Surrogate-model predictions

ML-r2SCAN predicts that As migration by the vacancy mechanism in ZnO [P63mc] (wurtzite, on O's site, paired with a vacancy of O, charge +1) has a migration barrier of 1.91 eV.
ML-HSE06 gives interstitially diffusing N in the -3 charge state in quartz-type GeO2 a rate-limiting migration barrier of 1.6 eV.
ML-estimated r2SCAN predicts that Se migration by the vacancy mechanism in SiO2 [P3221] (α-quartz, on O's site, paired with a vacancy of O, charge +2) has a rate-limiting migration barrier of 3.75 eV.
surrogate r2SCAN predicts that Co_Si bound to a nearest-neighbour Si vacancy carrying total charge -2 in SiC (4H) has a migration barrier of 3.13 eV.